However they are worded, all statements below give machine-learned estimates of the named method's results, not calculations or measurements. Some random noise has been added.

Estimated sequential binding energy (energy with which the preformed neutral cluster holds one further neutral interstitial) for the defect in Ge made by adding interstitial lithium to a cluster of four Al substituted next to a vacancy (surrogate HSE): 0.3 eV.
For a substitutional antimony impurity at the zirconium site neighboring a titanium interstitial in ordered Hf$_{0.5}$Zr$_{0.5}$O$_{2}$ (Pc, modeled as an ordered alloy), the complex binding energy (isolated defects minus complex) for neutral defects expected from surrogate HSE is 2.0 eV.
Within the surrogate HSE approximation, the pair binding energy for neutral defects (energy released on pairing) for a Cu–O defect pair (Cu_Si–O_Ge) in zincblende SiGe (F-43m, ordered alloy) takes the value 1.7 eV.
Result for substitutional boron on the Si site at the amorphous In0.8Nb0.2O1.7/Si(100) interface (remark: an idealized interface; a learned potential made the glass), surrogate r²SCAN level, dopant segregation energy: about -0.6 eV.
Property: relaxed film-substrate work of separation; system: Cu(001) in contact with W5Si3(101) (W5Si3 type) across an interface containing a sheet density of 7.7e14 oxygen atoms per cm² (remark: this method has passed no lab check, and failed one on pairs that react); surrogate r2SCAN+rVV10 value: 1.6 J m⁻².
Modelling a Cu–N defect pair (Cu_Mg–N_O) in rock-salt MgO with surrogate HSE, one finds that the complex binding energy for neutral defects (positive means attraction) is about 0.9 eV.
As for a vacancy of C next to Cd on Si's site in 3C-SiC (F-43m), the E_bind (positive means attraction) for neutral pair from neutral constituents with surrogate HSE comes out at 4.3 eV.
According to surrogate r²SCAN, the dopant segregation energy (positive if the dopant prefers the semiconductor interior to every interface site) for beryllium at a site normally held by Si in the interfacial region of Cu/Si(110) (remark: an idealized interface) equals -1.1 eV.
Using surrogate r²SCAN, we find that the interface segregation energy (referenced to the dopant inside the semiconductor, negative if the best interface site attracts it) for an interstitial oxygen atom located at the Si(111)/Mo (bcc) boundary (remark: an idealized interface) is about -0.51 eV.
Within the surrogate r²SCAN approximation, the relaxed film-substrate work of separation for the Cr(110)/TaC(110) (rock salt type) junction incorporating carbon at an areal density of 4.8 nm^-2 (remark: not checked against measurements) takes the value about 4.5 J m⁻².
The surrogate HSE result for the binding energy (positive if they attract) (between neutral defects) of the Ag-Pd pair (AgGe–PdGe) in diamond-cubic Ge is -0.09 eV.
Based on surrogate r2SCAN+rVV10, the relaxed work of adhesion for In(101) on HfSiO4(101) (zircon type) with nitrogen at a coverage of 0.35 ML trapped beneath the film (remark: this method failed a lab check: a work of adhesion's change between two substrates) is estimated at 1.4 J m⁻².
Modelling a complex of an interstitial Ta atom and an interstitial Ta atom (Taᵢ–Taᵢ) in monoclinic zirconia with surrogate HSE, one finds that the binding energy for neutral defects (positive = bound) is -0.32 eV.
For substitutional Cr next to substitutional Ga (Cr_Ge–Ga_Ge) in diamond-cubic Ge, the complex binding energy (neutral defects, positive = bound) expected from surrogate HSE is -0.12 eV.
At the surrogate r²SCAN level, the segregation energy (energy change on moving the dopant from inside the semiconductor to its most stable interface site) for the amorphous Dy2O3/SiGe(100) interface with one manganese atom in an interstitial position (remark: an idealized interface; a learned potential made the glass) is about -4.4 eV.
Surrogate r²SCAN segregation energy (minimum dopant energy over interface sites minus its energy within the semiconductor) for one boron atom in place of a host Si atom at the interface between V4As3 and Si(111) (remark: an idealized interface): -0.6 eV.
